According to an ML model of the study of a defect (r2SCAN, against HSE06's band edges), a H_{i} center in tetragonal Li2BaSnS4 (I-42m) (remark: further charges may be stable) has a defect's formation energy in mid-gap, under the growth that favours it of 1.47 eV.
According to ML-r2SCAN with HSE06 band edges, an Al_{Si} center in monoclinic Ca4PaSi6P3 (P21) (at the defect's most favorable μ limit) (remark: further charges may be stable) has a formation energy with Fermi level in mid gap of 0.78 eV.